Estimates for ideal, clean interfaces

[ML-estimated r2SCAN+rVV10] Fm-3m Rb2Se(110)/P-3m1 ZrSe2(0001): ideal work of separation (W_sep) = 0.31 J/m²
[ML-estimated r2SCAN+rVV10] Cmcm BaPd(111)/Fm-3m Pt(111): ideal work of separation (W_sep) = 2.81 J/m²
[ML-estimated r2SCAN+rVV10] Pm-3m HfIr3(100)/Pnma SrHfO3(010) (remark: this method failed a lab check: work of separation): ideal work of separation (W_sep) = 2.76 J/m²
[ML-estimated r2SCAN+rVV10] I4_1/amd TiO2(112)/Cmcm InPO4(011): ideal work of separation (W_sep) = 1.25 J/m²
[ML-estimated r2SCAN+rVV10] Fm-3m ScN(100)/F-43m SiC(100): ideal work of separation (W_sep) = 2.48 J/m²
[ML-estimated r2SCAN+rVV10] I41/amd Sn(110) on Pnma PtGe(101): ideal work of separation (W_sep) = 1.91 J/m²
[ML-estimated r2SCAN+rVV10] I4/mmm NbGa3(001) on F-43m CdSe(100) (remark: this method failed a lab check: work of separation): ideal work of separation (W_sep) = 1.63 J/m²
[ML-estimated r2SCAN+rVV10] Pm-3n Mo3Si(110)/P4mm BaTiO3(100) (remark: this method failed a lab check: work of separation): ideal work of separation (W_sep) = 2.71 J/m²
[ML-estimated r2SCAN+rVV10] P6_3mc CdS(11-20)/F-43m AlAs(110): ideal work of separation (W_sep) = 0.76 J/m²
[ML-estimated r2SCAN+rVV10] I4_1/amd LuPO4(100)/P6_3/mmc YCuO2(10-10): ideal work of separation (W_sep) = 0.74 J/m²
[ML-estimated r2SCAN+rVV10] I4/mmm WSi2(001) on P213 RuSi(100) (remark: this method failed a lab check: work of separation): ideal work of separation (W_sep) = 4.42 J/m²
[ML-estimated r2SCAN+rVV10] Pm-3n Mo3Ga(111) on Cmce LaOS(110) (remark: this method failed a lab check: work of separation): ideal work of separation (W_sep) = 2.52 J/m²